Formula, Symmetry, Case, Method, Remark, Result
monoclinic Li7TaS6, No. 7, Fe-for-Ta substitution (FeTa), ML-DD-RSH-CAM, further charges may be stable, (0/1-) charge transition level above the VBM 1.5 eV
triclinic GaIn8(PF6)7F6, No. 2, -, ML-r²SCAN, -, estimated energy gap 3.2 eV
CaSnO3/NaSbO3 interface (substrate: SrTiO3(001)), -, -, an ML model of a dielectric-dependent hybrid with spin–orbit coupling, this method failed a lab check, electron barrier from CaSnO3 into NaSbO3 -2.0 eV
amorphous ZrO2/crystalline Sc3WN4 interface, -, -, ML-r²SCAN, a learned potential made the glass, rigid work of separation 2.5 J/m^2
tetragonal Zn9Sn7Te8P20, No. 82, -, ML-r2SCAN+rVV10, -, bulk modulus 57 GPa
orthorhombic In3SiSn6Se12, No. 71, -, ML-r²SCAN, -, ρ(300 K) 117 μΩ cm
(20-21) hexagonal Li2Nb3Co4 surface, No. 186, -, ML-r²SCAN, -, E_surf 2.0 J/m^2
(130) orthorhombic Ru2GaAlGe surface, No. 63, -, ML-r²SCAN, -, work function φ 4.6 eV
monoclinic Sc4C3N, No. 8, -, ML-PBEsol, -, estimated energy gap 0.0 eV
amorphous Al2O3/Ba3Mn interface, -, -, ML-r²SCAN, a learned potential made the glass; this method failed a lab check, effective work function (EWF) 3.3 eV
hexagonal Y(ClO4)3, No. 176, -, ML-r²SCAN, without LO-TO splitting, ω_max(Γ) 1292 cm⁻¹
a-Hf0.53B0.47Ox, -, -, ML-r2SCAN with HSE06's shift, a learned potential made the glass; this method failed a lab check, estimated optical band gap (Tauc) 5.9 eV
Si0.21875Ge0.75Sn0.03125/Ge0.0625Si0.9375 interface (substrate: Si0.25Ge0.75(001)), -, -, ML-HSE06 with spin–orbit coupling, this method failed a lab check, electron barrier from Si0.21875Ge0.75Sn0.03125 into Si0.9375Ge0.0625 -0.7 eV
monoclinic Rb2PbGd2O6, No. 12, -, ML-HSE06, -, estimated energy gap 3.3 eV
Al0.125In0.875As/Ga0.375In0.625As interface (substrate: In0.1875Al0.8125Sb(001)), -, -, ML-HSE06 with spin–orbit coupling, this method failed a lab check, electron barrier from In0.875Al0.125As into In0.625Ga0.375As -0.1 eV
monoclinic Ni2Si2MnO8, No. 12, -, ML-r²SCAN, -, bulk modulus 170 GPa
Ti4W8Au3, I4mm, "neutral Au vacancy, Au-rich", ML-r²SCAN, -, defect formation enthalpy ΔHf 1.8 eV
a-Nb0.73Ti0.15Si0.12Ox, -, -, ML-r²SCAN, a learned potential made the glass, ε(0) 21
4H-SiC (0001)–PdAs2 interface, -, -, ML-r2SCAN with HSE06 band edges, this method failed a lab check, n-type barrier height 1.2 eV
In0.25Al0.75As0.875Sb0.125/In0.9375Al0.0625P on GaSb(001), -, -, ML-HSE06 with spin–orbit coupling, this method failed a lab check, hole barrier from In0.25Al0.75As0.875Sb0.125 into In0.9375Al0.0625P 0.2 eV
amorphous Ti–Ta alloy (55 at.% Ti and 45 at.% Ta), -, -, ML-r²SCAN, a learned potential made the glass; the modulus is about 15% above a fully relaxed glass's, Young's modulus 101 GPa
monoclinic Cu2As2Te3Ca, No. 5, -, ML-GW (G0W0 from r2SCAN), -, estimated energy gap 0.6 eV
"amorphous Co–Nb–B alloy (82 at.% Co, 11 at.% Nb and 7 at.% B)", -, -, ML-r²SCAN, a learned potential made the glass, energy of formation ΔEf 0.1 eV atom⁻¹
amorphous Hf80Ti12Al8 oxide, -, -, ML-r2SCAN with HSE06's shift, a learned potential made the glass; this method failed a lab check, estimated optical band gap (Tauc) 4.4 eV
Cr(110) on Si-ended La2SiO5(010) (X1 oxyorthosilicate structure), -, -, ML-r2SCAN+rVV10 with HSE06 band edges, -, n-type barrier height 1.8 eV
orthorhombic Ge4Se9, No. 29, N-for-Se substitution (NSe), ML-r2SCAN+rVV10 with HSE06 band edges, further charges may be stable, (0/1-) charge transition level above the VBM 1.0 eV
(001) tetragonal ordered Cs0.5Na0.5SrReO5 surface, No. 129, -, ML-r²SCAN, -, ionisation energy 4.5 eV
amorphous ZrO2/crystalline Tc3W interface, -, -, ML-r²SCAN, a learned potential made the glass; this method failed a lab check, effective work function (EWF) 4.2 eV
(01-12) rhombohedral SrPd(CoO3)2 surface, No. 148, -, ML-r²SCAN, -, E_surf 1.3 J/m^2
(11-20) rhombohedral PdNb3S6 surface, No. 148, -, ML-r²SCAN, -, E_surf 0.7 J/m^2
"amorphous W–Al–B alloy (68 at.% W, 24 at.% Al and 8 at.% B)", -, -, ML-r²SCAN, a learned potential made the glass, mass density (ρ) 14.5 g/cc
In0.5Al0.25Ga0.25P/Al0.75Ga0.25As on GaAs(001), -, -, ML-HSE06 with spin–orbit coupling, this method failed a lab check, hole barrier from In0.5Al0.25Ga0.25P into Al0.75Ga0.25As -0.2 eV